Neural-network predictions for known or invented materials (not first-principles results).

[ML-r2SCAN+rVV10 with HSE06 band edges] cubic PtSn2 (111)/tetragonal TeO2 (110) Schottky contact (remark: this method failed a lab check): n-SBH = 1.86 eV
[ML-r2SCAN] K3Mg3Ta2AsO12 [Cc] (remark: without LO-TO splitting): highest phonon wavenumber at q = 0 (without LO–TO splitting) = 858 cm^-1
[ML-r2SCAN] Hf4CuIn3 [Pmm2]: enthalpy of formation = -0.18 eV/atom
[ML-r2SCAN+rVV10] orthorhombic LaYO3 (100) grown on tetragonal FePd (001) (remark: this method failed a lab check): work of separation W_sep = 2.05 J m⁻²
[ML-r2SCAN] double perovskite Rb2NaInF6, (2 1 0) surface plane: surface energy γ = 0.54 J m⁻²
[ML-r2SCAN+rVV10] Cu3Au(111) on BaO(001) (rock salt structure) (remark: this method failed a lab check): work of separation W_sep = 0.83 J m⁻²
[ML-PBEsol] Y2Zr2N3 [C2/m], (2 0 -1) surface plane: electron work function = 3.40 eV
[ML-r2SCAN] ruthenium dioxide [Pnma], (1 0 1) surface plane: electron work function = 5.67 eV
[ML-r2SCAN with HSE06 band edges] K4WO5 [I4], O vacancy, in the growth that favours it most (remark: further charges may be stable): defect formation energy E^f for a mid-gap Fermi level = -0.09 eV
[ML-r2SCAN and r2SCAN+rVV10] TbBi7Te8S4 [P-4m2]: static dielectric constant κ = 100
[ML-r2SCAN] Nb3Au on β-Ga2O3(100): interfacial energy γ = -0.43 J m⁻²
[ML-r2SCAN+D3] a-Ge0.16Sb0.1Te0.59Se0.15 (remark: a learned potential made the glass): ΔE_form = 0.01 eV/atom
[ML-r2SCAN] a-SiScOxNy (Si:Sc = 89:11, O:N = 89:11) (remark: a learned potential made the glass): ΔE_form = -2.73 eV/atom
[ML-r2SCAN] Ni3Ag4 [R-3m]: ωp = 5.79 eV
[ML-HSE06 + spin-orbit coupling] ZnS0.5Te0.5/InAs0.25P0.75 heterojunction, (001) orientation, at the in-plane lattice constant of Al0.125Ga0.875P (remark: this method failed a lab check): valence-band offset (first layer minus the second layer) = -0.22 eV
[ML-r2SCAN] Pt3Cu gate on amorphous Al2O3, with 2 O/nm² at the interface (remark: a learned potential made the glass; this method failed a lab check): eWF = 5.66 eV
[ML-r2SCAN] V4GeAs2Se8S9 [Pmc2_1] (remark: without LO-TO splitting): highest phonon wavenumber at q = 0 (without LO–TO splitting) = 469 cm^-1
[ML-r2SCAN+rVV10] rhombohedral KDyS2 (10-14) grown on tetragonal CuInSe2 (101) (remark: this method failed a lab check): work of separation W_sep = 0.49 J m⁻²
[ML-r2SCAN+rVV10] Ga2AlSb3 [I-4m2], (100) surface, from the bulk band edges: ionisation energy = 4.79 eV
[ML-r2SCAN] a-SiO2/(Al,Lu)Ox/a-HfO2 (Al:Lu = 75:25 in the interlayer) (remark: a learned potential made the glass; this method failed a lab check; the HfO2 is largely crystalline): ΔVth = 0.025 V
[ML-r2SCAN+rVV10] α-SrTa2O6 (100) grown on orthorhombic InI (001) (remark: this method failed a lab check): work of separation W_sep = 0.58 J m⁻²
[ML-r2SCAN] ordered Cs0.5Na0.5In1.5Ga0.5S3 [C2/c], temp. 300 K: lattice thermal conductivity without isotope scattering = 0.68 W/m·K
[ML-r2SCAN+rVV10] a-Si0.72K0.28O1.58 (remark: a learned potential made the glass): per-atom formation energy = -2.86 eV/atom
[ML-r2SCAN+rVV10] rhombohedral NaErS2 (10-14) grown on zinc-blende BeTe (110) (remark: this method failed a lab check): work of separation W_sep = 0.44 J m⁻²
[ML-r2SCAN+rVV10 with HSE06 band edges] Pd3Sb2S8 [P-3m1], La_i center, at the defect's most favorable μ limit (remark: further charges may be stable): defect formation energy E^f for a mid-gap Fermi level = 2.27 eV
[ML-r2SCAN with HSE06 band edges] Hf5Si3 deposited on Si (001), with Pt segregated at the interface (remark: this method failed a lab check): n-SBH = 0.43 eV
[ML-r2SCAN] zinc arsenate [P2_1/c] (remark: without LO-TO splitting): highest phonon wavenumber at q = 0 (without LO–TO splitting) = 896 cm^-1
[ML-r2SCAN with HSE06 band edges] Ti2N deposited on Si (001) (remark: this method failed a lab check): n-SBH = 0.42 eV
[ML-r2SCAN with hybrid band edges] amorphous Y0.7Sc0.3O1.5 on 4H-SiC (remark: a learned potential made the glass; this method failed a lab check): electron barrier height = 0.14 eV
[ML-r2SCAN] CaYCuS3 [P-1]: electron effective mass m* = 0.59 m_0
[ML-r2SCAN] a-Sr0.53B0.34K0.13O1.105 (remark: a learned potential made the glass): static dielectric constant ε0 = 10.2
[ML-r2SCAN+rVV10] I4/m Nb5Se4(110) on P-3m1 CaZn2As2(0001) (remark: this method failed a lab check): work of separation W_sep = 0.76 J m⁻²